Surrogate-model predictions

We ran ML-HSE on Zn at a substitutional site adjacent to interstitial vanadium in Si and found that its binding energy (positive if they attract) (Zn_Si(-1) + vanadium_i(+2) → Zn_Si–vanadium_i(+1)) is 1.96 eV.